Machine-learning estimates, not calculations

tetragonal MoO2(100) grown on cubic LiBr(100) | ML-r2SCAN+rVV10 (remark: this method failed a lab check: work of separation) | work of separation W_sep: 0.19 J/m2
CuPd(110)/LiYF4(112) | ML-r2SCAN+rVV10 (remark: this method failed a lab check: a work of adhesion's change between two substrates) | work of separation W_sep: 0.5 J/m2